Formula; Space group; System; Functional; Result
Ba4GeTe2; I-42d; calculated at 300 K; ML-r2SCAN+rVV10; phonon thermal conductivity of the isotopically pure crystal 1.12 W/mK
K2LiBO3; C2; -; ML-r2SCAN; isotopically pure average lattice thermal conductivity at 300 K (r2SCAN, BTE) 1.15 W/mK
V4Zn3Ni2O15; P312; at 300 K; ML-r2SCAN+U; phonon thermal conductivity of the isotopically pure crystal 3.02 W/mK
La6Sc4Cd5Cl20O10; P3m1; temperature: 300; ML-r2SCAN+D4; isotopically pure average lattice thermal conductivity at 300 K (r2SCAN, BTE) 1.40 W/mK
Rb3Li2CuSe4O; C2; calculated at 300 K; ML-r2SCAN; phonon thermal conductivity of the isotopically pure crystal 0.66 W/mK
Li2GeF6; P-31m; calculated at 300 K; ML-r2SCAN; phonon thermal conductivity of the isotopically pure crystal 4.5 W/mK
Sr4Ga6O12S; I-43m; calculated at 300 K; ML-r2SCAN; phonon thermal conductivity of the isotopically pure crystal 1.33 W/mK
CsNp2TlAg2Se6; Cmcm; -; ML-r2SCAN; isotopically pure average lattice thermal conductivity at 300 K (r2SCAN, BTE) 0.71 W/mK
Li3PuMg2Co2Se8; P-1; -; ML-r2SCAN+rVV10; isotopically pure average lattice thermal conductivity at 300 K (r2SCAN, BTE) 1.89 W/mK
CsMnFe2O6; R3; at 300 K; ML-r2SCAN+U; phonon thermal conductivity of the isotopically pure crystal 5.8 W/mK
SnPbO4; Pmmm; temperature: 300; ML-r2SCAN; isotopically pure average lattice thermal conductivity at 300 K (r2SCAN, BTE) 22.0 W/mK
Tl3Sb2PPbO8; P21/m; calculated at 300 K; ML-r2SCAN; phonon thermal conductivity of the isotopically pure crystal 0.52 W/mK
Na2Sn2Se3; P21/c; -; ML-r2SCAN+rVV10; isotopically pure average lattice thermal conductivity at 300 K (r2SCAN, BTE) 0.62 W/mK
SrYO(BO3); Amm2; temperature: 300; ML-r2SCAN; isotopically pure average lattice thermal conductivity at 300 K (r2SCAN, BTE) 3.10 W/mK
CsAuSe3; C2/c; -; ML-r2SCAN; isotopically pure average lattice thermal conductivity at 300 K (r2SCAN, BTE) 0.39 W/mK
Bi9Sc6Ga8IrO36; Fdd2; temperature: 300; ML-r2SCAN; isotopically pure average lattice thermal conductivity at 300 K (r2SCAN, BTE) 1.63 W/mK
SrSeS3; Pna21; calculated at 300 K; ML-r2SCAN+rVV10; phonon thermal conductivity of the isotopically pure crystal 0.72 W/mK
Rb2ZnGeS4; C2; calculated at 300 K; ML-r2SCAN+rVV10; phonon thermal conductivity of the isotopically pure crystal 0.93 W/mK
La5Mo5Br2Cl3O20; C2/m; -; ML-r2SCAN; isotopically pure average lattice thermal conductivity at 300 K (r2SCAN, BTE) 1.20 W/mK
Li3Pb2US6; C2/m; at 300 K; ML-r2SCAN; phonon thermal conductivity of the isotopically pure crystal 1.16 W/mK
Ni4O3(OH)2; P1; calculated at 300 K; ML-r2SCAN+U; phonon thermal conductivity of the isotopically pure crystal 13.4 W/mK
ordered Mg2.5Hg0.5Sb2; I212121; -; ML-r2SCAN; isotopically pure average lattice thermal conductivity at 300 K (r2SCAN, BTE) 1.15 W/mK
CuCrTiO4; P-1; calculated at 300 K; ML-r2SCAN+U; phonon thermal conductivity of the isotopically pure crystal 6.0 W/mK
SrMnSbF; P4/nmm; calculated at 300 K; ML-r2SCAN+rVV10; phonon thermal conductivity of the isotopically pure crystal 4.4 W/mK